Estimated by a model fitted to DFT

formula & method & W$_{sep}$ [J m⁻²] \\
\hline
film of rhombohedral MnTiO$_{3}$ (0001) on rhombohedral CaCO$_{3}$ (0001) & ML-estimated r2SCAN+rVV10 & 1.2 \\
film of hexagonal MnBi (10-10) on tetragonal MoB (001) & ML-estimated r2SCAN+rVV10 & 2 \\